At the ML-r2SCAN meta-GGA level, Hf10C6As5 (space group P-6m2) (remark: without LO-TO splitting) shows a top zone-centre optical mode of 615 cm^-1.
According to an ML model of a learned potential, amorphous Si66Ag22Y12 oxynitride with 20% N has a mass density (ρ) of 3.33 g/cm^3.
At the ML-r2SCAN with HSE06 band edges level, Sn on In's site in In3PO4 (space group P63) (in the growth that favours it most) (remark: further charges may be stable) shows a formation energy for EF in the middle of the band gap of 0.88 eV.
According to ML-r2SCAN meta-GGA, orthorhombic PdTiO4 (space group Cmc21) has an ion-clamped dielectric constant (r²SCAN) of 9.3.
At the ML-r2SCAN+rVV10 with HSE06 band edges level, I4/m Ba2CaWO6(001) on Pnma YF3(010) shows a valence band offset Ev(film) − Ev(substrate) of 3.40 eV.
At the ML-r2SCAN meta-GGA level, monoclinic CaO2 (calcium peroxide) (space group C2) shows an ion-clamped dielectric constant (r²SCAN) of 3.16.
According to ML-r2SCAN meta-GGA, amorphous Zr34Y31Hf24Ba11 oxide (remark: a learned potential made the glass) has a static relative permittivity εr of 19.6.
At the ML-r2SCAN+rVV10 level, orthorhombic Au3Ba4Ge (space group Pmm2) shows a bulk modulus of 34.0 GPa.
At the ML-r2SCAN+rVV10 level, Ge0.35As0.32Te0.33 glass (remark: a learned potential made the glass) shows an energy of formation of 0.09 eV atom⁻¹.
According to an ML model of the study of adsorption in HSE06+D4 (starting from r2SCAN+rVV10's structures), a (21-30) slab of hexagonal SnZnNa2 (space group P63/mmc) has an E_ads of CO (HSE06+D4) of -0.54 eV.
According to ML-r2SCAN meta-GGA, a neutral missing sulfur atom (v_S) in tetragonal NbSc8Si2Te10S3 (space group P4/mbm) (S-rich) has an E_form of 4.20 eV.
At the ML-HSE06 with spin–orbit coupling level, the junction between GaAsP (43.75% P) and AlAsSb (25% Sb), coherently strained to (001)-oriented GaAs (remark: this method failed a lab check) shows a conduction band offset Ec(second layer) − Ec(first layer) of -0.23 eV.
According to ML-r2SCAN+U+rVV10, monoclinic C4H9Ag2MoNO9 (space group C2/m) has a formation energy from the elements of -0.85 eV atom⁻¹.
According to ML-r2SCAN+rVV10, monoclinic C13H15Cl2NO (space group P21) has a predicted energy band gap of 3.85 eV.
According to ML-HSE06 hybrid DFT, Pb4Zr3TiO12 (space group I4mm) has a high-frequency relative permittivity of 5.26.
According to ML-r2SCAN meta-GGA, a (0 0 1) slab of tetragonal ordered LiSn0.5Si0.5Te2 (space group I-42m) has an E_vac − E_VBM of 4.70 eV.
According to ML-r2SCAN+rVV10, a film of LiF(100) on Ti2GaC(0001) (remark: this method failed a lab check) has an interfacial work of separation of 0.97 J m⁻².
At the ML-r2SCAN meta-GGA level, In6ZnSe2 (space group P-62m) shows a modulus of elasticity in shear of 10.3 GPa.
According to ML-r2SCAN meta-GGA, a (1 0 0) slab of tetragonal ordered Ca0.5Sr0.5F2 (space group I4/mcm) (from the bulk band edges) has an E_vac − E_VBM of 8.46 eV.
At the ML-r2SCAN meta-GGA level, TiMnIrGa (space group I-4m2) shows a predicted energy band gap of 0.00 eV.
At the ML-r2SCAN with HSE06 band edges level, TiIr deposited on AlSb(001) (remark: this method failed a lab check) shows a barrier height ΦBn of 0.92 eV.
At the ML-r2SCAN meta-GGA level, RaInTeO6 (space group P312) shows a predicted energy band gap of 0.00 eV.
According to ML-r2SCAN meta-GGA, triclinic AlGaYGdO6 (space group P-1) has a predicted energy band gap of 5.22 eV.
According to ML-r2SCAN with HSE06 band edges, YGa6 deposited on AlSb(110) (remark: this method failed a lab check) has a barrier height ΦBn of 0.90 eV.